# Values estimated by a neural network for materials that may not exist (not calculations)

[ML-DFT-r2SCAN] CaCuAg6Pt4 [Fmm2, No. 42]: formation energy = -0.2 eV/atom
[ML-r2SCAN+rVV10] Y12Te6Pt2AuSe3 [C2/m, No. 12]: bulk modulus = 70 GPa
[ML-DFT-r2SCAN] Nd2Pd5RhPb [P4mm, No. 99]: plasma frequency = 3.2 eV
[ML-r2SCAN+rVV10 with HSE06 band edges] hexagonal ZrTe(11-20)/tetragonal Ca3BN3(110) (remark: this method failed a lab check): electron barrier = 0.0 eV
[ML-r2SCAN+U] V5Ga5Ir2O22 [I4_1md, No. 109]: formation energy = -2.1 eV/atom
[ML-DFT-r2SCAN] In2Sn3F8 [C2/c, No. 15]: mean electron effective mass = 0.9 m_e
[ML-DFT-r2SCAN] BaInNb2N5 [P2_12_12_1, No. 19], neutral point defect V_N, N-rich growth conditions: formation energy = 1.9 eV
[ML-r2SCAN+rVV10] amorphous Ge49Sb23Se28 (remark: a learned potential made the glass): Young's modulus = 41 GPa
[ML-DFT-r2SCAN] CrNb12O12 [Im-3m, No. 229]: plasma frequency = 3.2 eV
[ML-DFT-r2SCAN] CaBON [Pmma, No. 51]: mean electron effective mass = 0.7 m_e
[ML-r2SCAN and r2SCAN+rVV10] Rb3UNp2S6 [C2/m, No. 12]: static dielectric constant = 13
[ML-DFT-r2SCAN] Pd host with Ga solute at T = 600 K: free energy of segregation to grain boundaries = -0.3 eV
[ML-r2SCAN and HSE06] GdCrO4Cl [C2/m, No. 12]: static dielectric constant = 10
[ML-DFT-r2SCAN] MoPdAl2 [P4/mmm], (112) surface: work function = 4.5 eV
[ML-r2SCAN+rVV10 with HSE06 band edges] trigonal NiTe2(0001)/cubic Zr(100), coincidence cell 2 (remark: this method failed a lab check): electron barrier = 0.8 eV
[ML-r2SCAN+rVV10] amorphous yttrium phosphorus oxide (Y0.78P0.22O1.72) (remark: a learned potential made the glass): density = 4.7 g/cm³
[ML-r2SCAN+rVV10] InAsSe3 [P6_3mc, No. 186]: shear modulus = 18 GPa
[an ML model of the study of a defect (r2SCAN, against HSE06's band edges)] Zn3N2 [Ia-3], interstitial H (remark: further charges may be stable): defect's formation energy in mid-gap, under the growth that favours it = 0.2 eV
[ML-r2SCAN+rVV10] a-SiZrON (26.9 at.% Si, 11.5 at.% Zr, 31.4 at.% O and 30.2 at.% N) (remark: a learned potential made the glass): Young's modulus = 143 GPa
[ML-r2SCAN+rVV10 with HSE06 band edges] RuO2(110)/1L MoSi2N4 junction (remark: this method failed a lab check): electron barrier = 1.5 eV
[an ML model of the study of a defect (r2SCAN+rVV10, against HSE06's band edges)] InAcAs2O8 [I4_1/amd, #141], Er substituting for In (remark: further charges may be stable): defect's formation energy in mid-gap, under the growth that favours it = 0.1 eV
[ML-DFT-r2SCAN] Sc7TiN3 [R3m, No. 160], Ti and Sc on each other's sites, charge: 0: energy to exchange two nearby atoms = 0.1 eV
[ML-r2SCANh] Zn2CrO2N [C2/m] (remark: without LO-TO splitting): highest zone-center phonon frequency = 740 cm-1
[ML-DFT-PBEsol] Sc4HfN5 [I4/mmm, No. 139]: bulk modulus = 230 GPa